Estimated by a model fitted to DFT

surrogate r²SCAN+rVV10 gives Pm-3m Ti3InN(100) on C2/m CuAl(001) a separation work of 2.94 J m-2.

surrogate r²SCAN+rVV10 gives V(110)/IrO$_{2}$(101) (rutile type) (remark: this method has passed no lab check, and failed one on pairs that react) an ideal work of separation (W$_{sep}$) of 6.3 J m-2.

surrogate r²SCAN+rVV10 gives Sc(0001) on C(111) (diamond structure) (remark: this method failed its lab check) an ideal work of separation (W$_{sep}$) of 2.95 J m-2.

surrogate r²SCAN+rVV10 gives the RuAl (111)/Rb2PtCl6 (111) interface (remark: this method failed a lab check: work of separation) a separation work of 1.26 J m-2.

surrogate r²SCAN+rVV10 gives cubic TmMg(100) on a TiO$_{2}$(112) (I4$_{1}$/amd) substrate (remark: this method failed a lab check: work of separation) a separation work of 2.95 J m-2.

surrogate r²SCAN+rVV10 gives hexagonal ZnO(10-10) on a rock-salt LuN(100) substrate a separation work of 1.58 J m-2.

surrogate r²SCAN+rVV10 predicts that cubic HoTl(110) on a cubic LiCl(100) substrate (remark: this method failed a lab check: work of separation) has a separation work of 0.51 J m-2.

surrogate r²SCAN+rVV10 gives NaCl-type ThGe(100) on a cubic InP(110) substrate (remark: this method failed a lab check: work of separation) a separation work of 1.15 J m-2.

surrogate r²SCAN+rVV10 predicts that 413 MAX phase AlTi$_{4}$N$_{3}$(0001) on a trigonal Ge$_{2}$As$_{2}$Te$_{5}$(0001) substrate (remark: this method failed a lab check: work of separation) has a separation work of 2.41 J m-2.

surrogate r²SCAN+rVV10 gives trigonal Sm$_{2}$O$_{2}$Se(01-11) on a rhombohedral CuAlO$_{2}$(01-12) substrate a separation work of 0.82 J m-2.

surrogate r²SCAN+rVV10 predicts that orthorhombic CoGe$_{2}$(110) on a cubic Li$_{2}$S(110) substrate (remark: this method failed a lab check: work of separation) has a separation work of 0.93 J m-2.

surrogate r²SCAN+rVV10 gives CuPd(110)/Mg-terminated KMgF$_{3}$(001) (cubic perovskite type) (remark: this method failed a lab check: a work of adhesion's change between two substrates) an ideal work of separation (W$_{sep}$) of 0.6 J m-2.